Calculated results with some random noise added

Task: estimate the approximate HSE06 result for interstitially diffusing Co in the +2 charge state in rutile SnO2 (unpaired electrons: 3).
Answer: migration barrier (along [0 0 1]) 0.54 eV

Task: estimate the approximate r2SCAN result for Ge_Co–V_Co pair in Co (hcp).
Answer: long-range migration barrier (in all three dimensions) 0.47 eV

Q: What does approximate r2SCAN give for Si_Nb with a neighbouring V_Nb in Nb (bcc)?
A: The diffusion barrier (in all three dimensions) is 0.58 eV.

Task: estimate the approximate r2SCAN result for H_i in charge state -1 in Si3N4 (β-phase).
Answer: migration enthalpy (along [0 0 1]) 0.37 eV

Task: estimate the approximate r2SCAN result for Ag(i) in the +1 charge state in Al2O3 (R-3c) (corundum).
Answer: migration enthalpy (within the (0 0 1) plane) 1.4 eV

Q: What does approximate r2SCAN give for the interstitial B atom in the +3 charge state in hexagonal La2O3 (remark: The lowest form's or the saddle's largest moves, in the smaller cell and then in HSE06, add up to over 0.8 Å, so HSE06's value is less sure)?
A: The migration barrier (within the (0 0 1) plane) is 1.55 eV.

Q: What does approximate HSE06 give for the +2 state of W interstitial in rhombohedral LaAlO3 (unpaired electrons: 2) (remark: If the spin changes on the way, to 0 unpaired electrons, the barrier in r2SCAN could be as low as 1.05 eV, or lower if opposite spins part; If the spin changes on the way, to 0 unpaired electrons, the barrier in HSE06 could be as low as 1.02 eV, or lower if opposite spins part)?
A: The migration barrier (along [1 2 -1]) is 1.33 eV.

Task: estimate the approximate HSE06 result for C in interstitial configuration [+4] in In2O3 (bixbyite).
Answer: migration barrier (in all three dimensions) 1.82 eV